Estimates, from a fitted model

Columns: ML-estimated atomic volume Ω [Å³/atom]; ML-estimated Debye temperature θ_D [kelvins]; ML-estimated melting point [K]; ML-estimated formation energy [eV/atom]; ML-estimated modulus of compression [gigapascals]
K₂BaP₂O₇: 15.59 336 1300 -2.85 42.4
Ga₂Ag₆La₂B₄S₁₅: 19.94 245 1200 -0.80 54
DyC₃O₃: 12.88 343 1400 -1.62 73
H₈Se₂In₂O₅: 12.23 261 680 -0.99 28.1
Sr0.9La1.1RhO4: 13.86 395 2000 -2.69 134
ZrCd3Se2Cl6: 25.9 182 880 -1.42 28.0
Ba₂FeAg₂S₆: 24.1 225 1200 -1.12 45.5
Er₅S₂Cu₂: 21.7 242 1600 -1.09 83
Tl₂Fe₃S₃.₆₈Se₀.₃₂: 21.4 198 1100 -0.50 38.0
AuCdKS₂: 25.7 159 1000 -0.78 25.7
W₂CuEr₂S₂O₁₄: 12.73 338 1300 -2.29 80
PrH₃Zr₃S₆: 17.93 331 1500 -1.55 65
HoH₂IO₂: 14.94 251 1000 -2.06 44.2
monoclinic Fe₀.₀₃Mn₂.₉₇AgAs₃H₂O₁₂ (C2/c, #15): 12.09 370 1100 -1.55 78
In₂Cs₂SiS₆: 29.2 181 1100 -1.12 19.7
cubic InY₃N (Pm3̄m, #221): 22.0 369 2100 -1.12 94
MgSb2H8F4: 12.42 247 440 -1.09 18.7
K3Ca2BiO6: 15.61 387 1600 -2.11 72
LaCsSe₄: 32.5 175 1200 -1.42 29.5
RhCaSi: 19.14 317 1600 -0.85 65
InGeO₃: 13.83 406 1700 -1.83 125
Tb₀.₂₂Zr₀.₇₈: 24.9 245 1700 -0.05 74
Cs4ZnW3O12: 19.83 199 1200 -2.30 31.3
TiZr₂K₄C₄O₁₆: 13.18 420 1300 -2.45 58